Ca₈Zr₃Ti₃Co₈Ge₇ (P4/mmm, No. 123); ML-DFT-r2SCAN; T_Debye: 357 K
YNi₄Sn₆ (I-42m, No. 121); ML-DFT-r2SCAN; T_Debye: 246 K
Sc3O4 (Fd-3m); ML-DFT-r2SCAN; T_Debye: 653 K
Li2MgGa4 (P63/mmc); ML-DFT-r2SCAN; T_Debye: 349 K
Zr₃Al₃N (Fd-3m, No. 227); ML-DFT-r2SCAN; T_Debye: 545 K
La₂Pt₄GeSi₃ (P-4m2, No. 115); ML-DFT-r2SCAN; T_Debye: 273 K
ScBi7Ti6O24 (P1); ML-DFT-r2SCAN; T_Debye: 382 K
MgFeTi(VO₄)₃ (P-4, No. 81); ML-r²SCAN+U; T_Debye: 478 K
HfMnNi₄ (F-43m, No. 216); ML-DFT-r2SCAN; T_Debye: 430 K
AgAuHg (Ama2, No. 40); ML-r²SCAN+rVV10; T_Debye: 139 K
CuGaON (Pca2₁, No. 29); ML-DFT-r2SCAN; T_Debye: 442 K
YFeNi₂Ge₂ (P-3m1, No. 164); ML-DFT-r2SCAN; T_Debye: 382 K
Al13V2Ga12Ag10 (Pmmm); ML-DFT-r2SCAN; T_Debye: 322 K
SiPt₄In₆ (P-6m2, No. 187); ML-DFT-r2SCAN; T_Debye: 208 K
Cs2ReF8 (Pnma); ML-DFT-r2SCAN; T_Debye: 156 K
Cs2BiTe2I (P-3m1); ML-r²SCAN+rVV10; T_Debye: 135 K
LiAuTe (F-43m, No. 216); ML-DFT-r2SCAN; T_Debye: 167 K
LaYHfZn (P4mm, No. 99); ML-DFT-r2SCAN; T_Debye: 235 K
ordered Mg₀.₈Zn₀.₂S (C2, No. 5); ML-r²SCAN+rVV10; T_Debye: 372 K
Bi₅MgCa₆ (R3m, No. 160); ML-DFT-r2SCAN; T_Debye: 181 K
Sr₂Ge₆SnB (R-3m, No. 166); ML-DFT-r2SCAN; T_Debye: 310 K
Y₅SrZn₄ (P4/mmm, No. 123); ML-DFT-r2SCAN; T_Debye: 266 K
ScZr₃Al₈ (R3m, No. 160); ML-DFT-r2SCAN; T_Debye: 612 K
La2MnPd3Ga4 (P-4m2); ML-DFT-r2SCAN; T_Debye: 218 K